Estimates, from a fitted model

For each compound: ML-estimated resistivity [μΩ cm]; ML-estimated bulk modulus [GPa]; ML-estimated Debye temperature [K]; ML-estimated energy of formation [eV/atom]; ML-estimated coefficient of thermal conductivity [W/(m K)]
B2 Mn2 N2 Sr1 | 215 134 521 -0.79 8.4
As2 Eu1 Ru2 | 97 58 245 -0.75 11.1
As1 Dy1 Pd1 | 173 112 264 -1.26 2.23
B18 La4 Re3 | 85 193 592 -0.55 13.6
Al1 Er1 Si14 [Imma] | 64 95 510 -0.06 14.7
C1 Ge1 Tm1 | 60 111 326 -0.49 16.3
C1 Mg1 Zr2 | 46.9 100 411 -0.58 23.4
Ag2 Hf1 P2 | 50 101 254 -0.52 11.6